Estimates for ideal, clean interfaces

Task: estimate the ML-r2SCAN+rVV10 result for orthorhombic Nb2C (201) covered by hexagonal Dy (0001).
Answer: work of interfacial separation 3.6 J/m^2

Q: What does ML-r2SCAN+rVV10 give for Im-3m W(110) on Fm-3m LaH2(111)?
A: The work of interfacial separation is 2.5 J/m^2.

Task: estimate the ML-r2SCAN+rVV10 result for R-3m RbLuS2(10-14) on P3121 Te(10-10).
Answer: work of interfacial separation 0.4 J/m^2

Task: estimate the ML-r2SCAN+rVV10 result for fcc Pt (111) covered by L12 ScRh3 (111).
Answer: work of interfacial separation 4.9 J/m^2

Task: estimate the ML-r2SCAN+rVV10 result for hexagonal Mg (10-11) covered by cubic LaPd3 (110).
Answer: work of interfacial separation 3 J/m^2

Task: estimate the ML-r2SCAN+rVV10 result for P4/mcc NbTe4(100) on P21/m V2O5(001) (remark: this method failed a lab check: work of separation).
Answer: work of interfacial separation 0.5 J/m^2

Q: What does ML-r2SCAN+rVV10 give for F-43m ErNiSb(110) on P31c Si3N4(10-10)?
A: The work of interfacial separation is 2.4 J/m^2.

Task: estimate the ML-r2SCAN+rVV10 result for cubic AlSb (111)B covered by trigonal Mg4Ta2O9 (0001).
Answer: work of interfacial separation 1.6 J/m^2

Q: What does ML-r2SCAN+rVV10 give for scheelite-type SrZnF4 (001) covered by cubic Ca (100) (remark: this method failed a lab check: work of separation)?
A: The work of interfacial separation is 2.1 J/m^2.

Q: What does ML-r2SCAN+rVV10 give for orthorhombic YGe3 (010) covered by monoclinic Ni3Sn4 (20-1)?
A: The work of interfacial separation is 2.4 J/m^2.

Q: What does ML-r2SCAN+rVV10 give for cubic InAs (100) covered by cubic LaPd3 (100) (remark: this method failed a lab check: work of separation)?
A: The work of interfacial separation is 3.1 J/m^2.

Task: estimate the ML-r2SCAN+rVV10 result for P4/mmm NbIr(110) on R-3m MgB9N(0001) (remark: this method failed a lab check: work of separation).
Answer: work of interfacial separation 4.3 J/m^2

Task: estimate the ML-r2SCAN+rVV10 result for Ca (001) on top of PbWO4 (001) (remark: this method failed a lab check: a work of adhesion's change between two substrates).
Answer: work of separation (WoS) 1.5 J/m^2

Task: estimate the ML-r2SCAN+rVV10 result for rhombohedral CaCO3 (0001) covered by cubic C (111).
Answer: work of interfacial separation 0.5 J/m^2

Q: What does ML-r2SCAN+rVV10 give for α-Pt2Si (112) covered by hexagonal Ho (10-10)?
A: The work of interfacial separation is 4 J/m^2.

Q: What does ML-r2SCAN+rVV10 give for rhombohedral Ni3C (01-12) covered by cubic PtSn2 (110)?
A: The work of interfacial separation is 2.9 J/m^2.